Neural-network predictions for possibly hypothetical materials (not first-principles results).

Nb3Ge2Ga in Cmmm, (100) surface / ML-DFT (r2SCAN) / surface formation energy 1.60 J/m²
Ba8Hf8O23(O2) in Pmmm, (130) surface / ML-DFT (r2SCAN) / surface formation energy 1.31 J/m²
Tc2ULa2 in P4/mbm, #127, (201) surface plane / ML-RPBE / surface formation energy 0.78 J/m²
Mo2Pd8As in P4/mmm, #123, (100) surface plane / ML-DFT (r2SCAN) / surface formation energy 1.64 J/m²
Au2Fe2U7 in I4/mmm, #139, (112) surface plane / ML-DFT (r2SCAN) / surface formation energy 1.52 J/m²
MoMn5C3 in Cm, (11-1) surface / ML-DFT (r2SCAN) / surface formation energy 1.92 J/m²
TiTa2Ge4 in Immm, (101) surface / ML-DFT (r2SCAN) / surface formation energy 1.41 J/m²
Mg3Ti in Fm-3m, #225, (331) surface plane / ML-r2SCAN+rVV10 / surface formation energy 1.18 J/m²
TiMnCo2 in Fm-3m, (331) surface / ML-DFT (r2SCAN) / surface formation energy 2.70 J/m²
MnLi2I4 in P42/mbc, (100) surface / ML-DFT (r2SCAN) / surface formation energy 0.13 J/m²
ReAs2 in P63/mmc, #194, (0001) surface plane / ML-DFT (r2SCAN) / surface formation energy 0.67 J/m²
Ba4As2O9 in P321, #150, (11-20) surface plane / ML-DFT (r2SCAN) / surface formation energy 0.61 J/m²
CsPO3 (cesium metaphosphate) in Pma2, #28, (010) surface plane / ML-r2SCAN+rVV10 / surface formation energy 0.29 J/m²
CaHfP4 in P6/mmm, (20-21) surface / ML-DFT (r2SCAN) / surface formation energy 0.67 J/m²
BaIr12B6 in R-3m, (0001) surface / ML-DFT (r2SCAN) / surface formation energy 1.90 J/m²
Ni4CaP3 in P4/mmm, #123, (101) surface plane / ML-DFT (r2SCAN) / surface formation energy 1.18 J/m²